Compound & Symmetry & Functional & Direct optical absorption coefficient α at λ = 589 nm [per μm] \\
\hline
K$_4$Bi$_2$O$_5$ & Cm & ML-r2SCAN shifted to the HSE06 gap & 0.0 \\
In2H2BrCl3 & Cmc21 & ML-r2SCAN+rVV10 shifted to the HSE06 gap & 0.0 \\
La$_2$YSbO$_7$ & Imma & ML-r2SCAN shifted to the HSE06 gap & 0.0 \\
AgTe2P4SI & P-1 & ML-r2SCAN+rVV10 shifted to the HSE06 gap & 3.7 \\
P$_{14}$H$_{14}$S$_2$ & P2$_1$ & ML-r2SCAN+rVV10 shifted to the HSE06 gap & 0.0 \\
Sc$_2$SnSe$_4$ & Fd$\bar{3}$m & ML-r2SCAN+rVV10 shifted to the HSE06 gap & 22.0 \\
BiPSe$_4$ & I$\bar{4}$ & ML-r2SCAN+rVV10 shifted to the HSE06 gap & 2.3 \\
La(SeH)$_2$Cl & P2$_1$/m & ML-r2SCAN shifted to the HSE06 gap & 0.0 \\
Na2ZnMn3O8 & C2/m & ML-r2SCAN+U shifted to the HSE06 gap & 0.0 \\
C8H5Fe2NO8 & P-1 & ML-r2SCAN+rVV10 shifted to the HSE06 gap & 1.9 \\
Rb$_3$N$_7$ & P4$_1$ & ML-r2SCAN+rVV10 shifted to the HSE06 gap & 0.0 \\
Hg$_3$CoNbO$_7$ & Aea2 & ML-r2SCAN+U shifted to the HSE06 gap & 0.1 \\